Calculated results with some random noise added

When Mg on Hf's site next to Si on Hf's site in monoclinic HfO2 is calculated with approximate HSE06 (remark: some electrons of Mg_Hf–Si_Hf(-4) may be the host's own; Mg_Hf–Si_Hf(-4) may not be converged; some electrons of Si_Hf(-2) may be the host's own), the binding energy (positive if they attract) (Fermi level at the conduction band's bottom) is -0.33 eV.
When an Al vacancy in wurtzite AlN is calculated with approximate HSE06 (remark: v_Al can rearrange into a lower defect), the location of ε(0/-1) above the valence band edge is 2.12 eV.